Estimated by a model fitted to DFT

## I41/amd Mo2N(100) on R-3m CdCl2(0001)
estimated r²SCAN+rVV10 results
remark: this method failed a lab check: work of separation
interface separation energy: 0.43 J/m^2